Calculated results with some random noise added

| Crystal | System | Theory | Result |
|---|---|---|---|
| zinc-blende GaP | complex of Cd at a Ga site and a P vacancy | approximate HSE06 | thermodynamic 0/-1 level above the valence band 1.99 eV |
| Si-I | S in place of one Si atom next to S replacing a Si atom | approximate HSE06 | transition level above valence band (+1/0) 1.02 eV |